Estimates, from a fitted model

# ML-estimated lattice constant [angstroms]; ML-estimated tensile modulus [gigapascals]; ML-estimated bulk modulus [GPa]
Sr6NdYB6O18 (R-3, rhombohedral) is 11.2, 99, 78
YSiSe (P4/nmm, tetragonal) is 4.01, 114, 68
Ba2CuP2Ge2O2 (I4/mmm, tetragonal) is 4.44, 96, 59
GdAl8Cr4 (I4/mmm, tetragonal) is 8.4, 175, 110
Sr4Eu4Zn3PtO15 (P63mc, hexagonal) is 9.8, 134, 130
CsMg2Br5 (P4132, cubic) is 9.8, 20.1, 16
CaMnH9 (P63/mmc, hexagonal) is 6.00, 66, 35
Fm-3m Cs2NaLuF6 is 9.0, 51, 37
MgNi3C0.97B0.03 (Pm-3m, cubic) is 3.84, 150, 160
CoBrO (P4/nmm, tetragonal) is 3.78, 46.3, 31
P6/mmm PrFe6Sn6 is 5.68, 149, 110
Im-3 AgGe12Os4 is 7.7, 155, 150
MgGa2H8 (I41cd, tetragonal) is 8.1, 18.7, 12
P-4n2 C50O2 is 4.86, 313, 160
SiAg2HgTe4 (I-42m, tetragonal) is 6.5, 36.7, 41
Rb2LiAl3F12 (R-3m, rhombohedral) is 6.00, 83, 55